crystal & method & remark & elastic modulus (E) [GPa] \\
\hline
amorphous 70.9Al$_{2}$O$_{3}$·29.1GeO$_{2}$ & ML-r2SCAN+rVV10 & a learned potential made the glass & 150 \\